Neural-network predictions

ML-r2SCAN with HSE06 band edges run on SnCa4As4 [No. 19], calcium-on-arsenic antisite defect (remark: further charges may be stable) finished: ε(0/-1) − E_v = 0.93 eV
ML-HSE06 with spin–orbit coupling run on InxGa1−xAs (x = 0.8125)/Al0.5Ga0.5As0.25Sb0.75 heterostructure, coherently strained to (110)-oriented Ge (remark: this method failed a lab check) finished: VBM of In0.8125Ga0.1875As relative to Al0.5Ga0.5As0.25Sb0.75 = -0.39 eV
ML-r²SCAN run on GaAl3Li [No. 11] finished: rigidity modulus = 30.1 GPa
ML-HSE run on Zr7Ca2O16 [No. 148] finished: static dielectric constant κ = 20.6